Neural-network predictions for known or invented materials:

* amorphous SiO2/HfO2 with an oxide layer of 75% Sc and 25% Sr: ML-r²SCAN (remark: a learned potential made the glass; this method failed a lab check; the HfO2 is largely crystalline) change in threshold voltage -0.45 V
* Fr2PtBr2Cl4 (space group I4/mmm, #139): ML-r²SCAN+rVV10 effective mass of holes 2.5 m0
* Cd0.625Zn0.375Se/Al0.5625In0.4375As interface, pseudomorphic on InP(001): ML-HSE06 + SOC (remark: this method failed a lab check) VBO (Zn0.375Cd0.625Se relative to In0.4375Al0.5625As) -0.6 eV
* Ag2Ga2TeS3 (space group C2, #5), Ag–Ga antisite pair, charge: 0: ML-r²SCAN formation energy of a pair of neighbouring anti-site defects 1.5 eV
* KLi4Mg2Ag2P12O36 (space group C2/m, #12), temperature: 300: ML-r²SCAN average lattice thermal conductivity κL at 300 K without isotope scattering (Boltzmann transport equation, r2SCAN) 1.4 W/m-K
* Mn (space group P4132), dilute Au solute: ML-r²SCAN heat of solution with respect to the pure elemental solute -0.3 eV
* single-layer WSe2 supported on Pt3Sn(111): ML-r²SCAN+rVV10 work of separation without relaxation 0.8 J m⁻²
* PtSnCO6 (space group P2_1, #4): ML-r²SCAN+rVV10 formation energy -1.3 eV atom⁻¹